Machine-learning estimates for known or invented materials.

Task: estimate the ML-r2SCAN meta-GGA result for NaAl4Mo3Li4O27(010) (Pmc21, #26).
Answer: surface energy per unit area 0.42 J/m2

Task: estimate the ML-r²SCAN+rVV10 with HSE06 band edges result for 1L gallium telluride contacted by iron(110) (remark: this method failed a lab check).
Answer: ΦBn 0.63 eV

Task: estimate the ML-DFT-LDA result for NbV6W2C7 (Fmm2, #42).
Answer: modulus of rigidity 205 GPa

Task: estimate the ML-r2SCAN meta-GGA result for Ta3Zn3N (Fd-3m, #227).
Answer: bulk modulus K 207 GPa

Q: What does ML-r2SCAN meta-GGA give for Na2Ti2O9F3 (R-3, #148) (temperature: 300)?
A: The κL (avg., isotopically pure, 300 K, r2SCAN-BTE) is 1.43 W/m-K.

Q: What does an ML model of the study of a defect (r²SCAN, against HSE06's band edges) give for Ge in an interstitial position in Lu2O2(O2) (C2/m, #12) (remark: further charges may be stable)?
A: The energy of formation of the defect with the Fermi energy at the gap centre, in the growth limit that favours it is 5.37 eV.

Q: What does ML-r2SCAN meta-GGA give for SrBiCuO3 (Cmcm, #63)?
A: The average electron effective mass is 0.73 m_e.

Q: What does ML-r²SCAN on a learned potential's paths give for Tl hopping between interstitial positions in Cs2Be8Tl8BiAs13 (P-1, #2) (ion charge: 3, path: the easiest)?
A: The activation energy for migration is 0.29 eV.

Q: What does ML-DFT (PBEsol) give for MnCoPtGe (P4/mmm)?
A: The resistivity ρ at 300 K is 13.6 μΩ cm.

Task: estimate the ML-r²SCAN+rVV10 with HSE06 band edges result for P42/mnm tin dioxide (110) with a P21/m Bi2In4S9(101) overlayer.
Answer: valence band lineup (Bi2In4S9 measured from SnO2) 2.12 eV

Q: What does ML-r²SCAN+rVV10 with HSE06 band edges give for antisite Tl on the La sublattice in Tl4La3CeS8 (R-3m, #166) (at the chemical potential limit most favorable to the defect) (remark: further charges may be stable)?
A: The defect formation enthalpy with the Fermi energy at midgap is -0.02 eV.

Q: What does ML-r²SCAN with hybrid band edges give for a-Sc0.7Mg0.3O1.35 in contact with 1L tungsten diselenide (remark: a learned potential made the glass; this method failed a lab check)?
A: The electron barrier height is 2.36 eV.

Q: What does ML-r2SCAN meta-GGA give for CuAg2Pd5Ru2 (P-3m1)?
A: The predicted VBM–CBM gap is 0.00 eV.

Task: estimate the ML-r2SCAN meta-GGA result for Sm4Re3Ga5 (P1, #1).
Answer: formation energy from the elements -0.48 eV per atom

Q: What does ML-r2SCAN meta-GGA give for Li2MgZr2Si6B (I-42m, #121)?
A: The resistivity ρ at 300 K is 24.2 μΩ cm.

Q: What does ML-r2SCAN meta-GGA give for LaRhP (P42/mmc, #131)?
A: The bulk modulus K is 120 GPa.

Q: What does ML-HSE06 with spin–orbit coupling give for the aluminum arsenide–Si0.78125Ge0.15625Sn0.0625 heterointerface on GaAs(110) (remark: this method failed a lab check)?
A: The valence band lineup (AlAs measured from Si0.78125Ge0.15625Sn0.0625) is -0.72 eV.

Q: What does ML-HSE06 hybrid DFT give for La11Y5O24(02-21) (P3m1, #156) (from the bulk band edges)?
A: The E_vac − E_VBM is 5.60 eV.

Task: estimate the ML-r2SCAN meta-GGA result for ruthenium diboride on a boron arsenide (110) substrate.
Answer: interface energy E_int 1.82 J/m2

Task: estimate the ML-r²SCAN+rVV10 result for ordered ZnIn0.5Ga0.5AgS3(011) (P-1, #2) (from the bulk band edges).
Answer: E_vac − E_VBM 6.09 eV

Task: estimate the ML-r2SCAN meta-GGA result for Li6NbTe4I3 (P-1, #2).
Answer: bulk modulus K 13.8 GPa

Q: What does ML-DFT (PBEsol) give for the (110) surface of YCu4Ga (F-43m)?
A: The work function Φ is 4.07 eV.

Q: What does ML-r²SCAN+rVV10 give for bilayer MgSe (remark: this method failed a lab check)?
A: The interfacial work of separation is 0.261 J/m2.

Task: estimate the ML model of the study of a defect (r²SCAN, against HSE06's band edges) result for P on the S site in Li4MgZn2S5 (P-4m2, #115) (remark: further charges may be stable).
Answer: energy of formation of the defect with the Fermi energy at the gap centre, in the growth limit that favours it 1.03 eV

Task: estimate the ML-HSE06 hybrid DFT result for Na2BaGa2O2N2 (P42/m, #84).
Answer: predicted VBM–CBM gap 2.96 eV

Q: What does ML-DFT (PBEsol) give for CrHfGe (P63/mmc, #194)?
A: The resistivity ρ at 300 K is 67 μΩ cm.

Task: estimate the ML-HSE06 with spin-orbit coupling where it matters, over all directions result for CdIn2GeN4 (Pmn21, #31) (carriers: electrons).
Answer: average electron effective mass 0.121 m_e

Task: estimate the ML-HSE06 hybrid DFT result for Be2MgO3(001) (Pmmn, #59) (from the bulk band edges).
Answer: E_vac − E_VBM 7.18 eV

Q: What does ML-r2SCAN meta-GGA give for Ca5Sc2(CO3)8 (P1, #1)?
A: The modulus of rigidity is 32.3 GPa.

Q: What does ML-HSE06 with spin–orbit coupling give for the InxGa1−xSb (x = 0.5625)–Si1−xGex (x = 0.96875) heterointerface on Ge(001) (remark: this method failed a lab check)?
A: The valence band lineup (In0.5625Ga0.4375Sb measured from Si0.03125Ge0.96875) is 0.75 eV.

Q: What does ML-r2SCAN meta-GGA give for Yb2RhAl3(10-10) (P63/mmc, #194)?
A: The surface energy per unit area is 1.25 J/m2.

Task: estimate the ML-r2SCAN meta-GGA result for Zr10Ti4N5(10-1) (C2/m, #12).
Answer: work function Φ 3.41 eV